Surrogate-model predictions for materials that may not exist.

At the ML-HSE06 + spin-orbit coupling level, the In0.125Al0.8125Ga0.0625As/Al0.3125Ga0.6875As0.75Sb0.25 heterojunction, pseudomorphic on GaAs(001) (remark: this method failed a lab check) shows a CBO (second layer relative to the first layer) of 0.14 eV.

At the ML-HSE06 + spin-orbit coupling level, Al0.25Ga0.75As0.5P0.5/Al0.5Ga0.5As on In0.48Ga0.52As(001) (remark: this method failed a lab check) shows a CBO (second layer relative to the first layer) of 0.16 eV.

According to ML-HSE06 + spin-orbit coupling, the In0.4375Ga0.5625As0.625Sb0.375/InAs1−xPx (x = 0.625) heterojunction, pseudomorphic on GaAs(001) (remark: this method failed a lab check) has a CBO (second layer relative to the first layer) of -0.15 eV.

At the ML-HSE06 + spin-orbit coupling level, the GaAs1−xSbx (x = 0.4375)/germanium heterojunction, pseudomorphic on AlAs(001) (remark: this method failed a lab check) shows a CBO (second layer relative to the first layer) of -0.11 eV.

At the ML-HSE06 + spin-orbit coupling level, the In0.875Al0.125P0.25Sb0.75/InxAl1−xP (x = 0.625) heterojunction, pseudomorphic on InP(001) (remark: this method failed a lab check) shows a CBO (second layer relative to the first layer) of 0.30 eV.

At the ML-HSE06 + spin-orbit coupling level, the InxGa1−xAs (x = 0.5625)/In0.8125Ga0.1875As0.75P0.25 heterojunction, pseudomorphic on In0.625Al0.375As(001) (remark: this method failed a lab check) shows a CBO (second layer relative to the first layer) of 0.02 eV.

According to ML-HSE06 + spin-orbit coupling, the In0.1875Al0.125Ga0.6875As/GaP1−xSbx (x = 0.5) heterojunction, pseudomorphic on GaAs(001) (remark: this method failed a lab check) has a CBO (second layer relative to the first layer) of 0.41 eV.

At the ML-HSE06 + spin-orbit coupling level, the InxAl1−xP (x = 0.5)/ZnSe1−xTex (x = 0.25) heterojunction, pseudomorphic on GaAs(001) (remark: this method failed a lab check) shows a CBO (second layer relative to the first layer) of -0.01 eV.

At the ML-HSE06 + spin-orbit coupling level, GaAs0.6875P0.3125/Al0.4375Ga0.5625As0.75P0.25 on GaAs(001) (remark: this method failed a lab check) shows a CBO (second layer relative to the first layer) of 0.09 eV.

According to ML-HSE06 + spin-orbit coupling, the InxGa1−xAs (x = 0.5)/InxAl1−xSb (x = 0.25) heterojunction, pseudomorphic on GaSb(001) (remark: this method failed a lab check) has a CBO (second layer relative to the first layer) of 1.30 eV.

According to ML-HSE06 + spin-orbit coupling, the InAs1−xPx (x = 0.75)/GaAs1−xSbx (x = 0.625) heterojunction, pseudomorphic on GaSb(110) (remark: this method failed a lab check) has a CBO (second layer relative to the first layer) of 0.19 eV.

At the ML-HSE06 + spin-orbit coupling level, the AlxGa1−xP (x = 0.75)/In0.0625Al0.3125Ga0.625P heterojunction, pseudomorphic on GaAs(110) (remark: this method failed a lab check) shows a CBO (second layer relative to the first layer) of 0.20 eV.

According to ML-HSE06 + spin-orbit coupling, the Hg0.0625Zn0.9375S0.8125Te0.1875/In0.375Al0.125Ga0.5As heterojunction, pseudomorphic on ZnS0.5Te0.5(110) (remark: this method failed a lab check) has a CBO (second layer relative to the first layer) of -0.12 eV.

According to ML-HSE06 + spin-orbit coupling, the In0.3125Ga0.6875As0.75Sb0.25/indium phosphide heterojunction, pseudomorphic on InAs(001) (remark: this method failed a lab check) has a CBO (second layer relative to the first layer) of 0.29 eV.

According to ML-HSE06 + spin-orbit coupling, the Al0.625Ga0.375As0.8125Sb0.1875/Al0.1875Ga0.8125As0.125Sb0.875 heterojunction, pseudomorphic on InP(001) (remark: this method failed a lab check) has a CBO (second layer relative to the first layer) of 0.11 eV.

At the ML-HSE06 + spin-orbit coupling level, In0.25Ga0.75As0.3125Sb0.6875/Zn0.375Mg0.625S0.4375Se0.5625 on InP(001) (remark: this method failed a lab check) shows a CBO (second layer relative to the first layer) of 0.39 eV.